{"compound": "Sc2Ca2O5", "space_group": "Ima2", "method": "ML-r2SCAN", "strongest infrared line's intensity [km/mol]": 1261}
{"compound": "HgGa2TeO6", "space_group": "C2/c", "method": "ML-r2SCAN", "strongest infrared line's intensity [km/mol]": 1374}
{"compound": "Mo2Bi6O15", "space_group": "Ccc2", "method": "ML-r2SCAN", "strongest infrared line's intensity [km/mol]": 2812}
{"compound": "AsSb3Te6", "space_group": "P2_1/m", "method": "ML-r²SCAN+rVV10 and r²SCAN", "strongest infrared line's intensity [km/mol]": 1200}
{"compound": "GeSeS", "space_group": "C2/m", "method": "ML-r²SCAN+rVV10 and r²SCAN", "strongest infrared line's intensity [km/mol]": 371}
{"compound": "In2K2Te3S", "space_group": "C2", "method": "ML-r²SCAN+rVV10 and r²SCAN", "strongest infrared line's intensity [km/mol]": 314}
{"compound": "Ba4Ta6O19", "space_group": "I23", "method": "ML-r2SCAN", "strongest infrared line's intensity [km/mol]": 9479}
{"compound": "ZnB2O4", "space_group": "C2/c", "method": "ML-r²SCAN+U and HSE06", "strongest infrared line's intensity [km/mol]": 1513}
{"compound": "YFeS3", "space_group": "Pnma", "method": "ML-r2SCAN", "strongest infrared line's intensity [km/mol]": 567}
{"compound": "SnGa4Sb2Te", "space_group": "I-42m", "method": "ML-r²SCAN+rVV10 and r²SCAN", "strongest infrared line's intensity [km/mol]": 271}
{"compound": "Ti3MgSm2Ca2O12", "space_group": "P1", "method": "ML-r2SCAN", "strongest infrared line's intensity [km/mol]": 2987}
{"compound": "Zn5Ag2O8", "space_group": "I4/mmm", "method": "ML-r2SCAN", "strongest infrared line's intensity [km/mol]": 3153}
{"compound": "SnSi3O8", "space_group": "P3_221", "method": "ML-r2SCAN", "strongest infrared line's intensity [km/mol]": 2140}
{"compound": "Nb2Te8Se3", "space_group": "P-43m", "method": "ML-r²SCAN+rVV10 and r²SCAN", "strongest infrared line's intensity [km/mol]": 809}
{"compound": "Rb7ScTi12C8O40", "space_group": "P1", "method": "ML-r2SCAN", "strongest infrared line's intensity [km/mol]": 6394}
{"compound": "Ba3TeSe2", "space_group": "P-3m1", "method": "ML-r²SCAN+rVV10 and r²SCAN", "strongest infrared line's intensity [km/mol]": 484}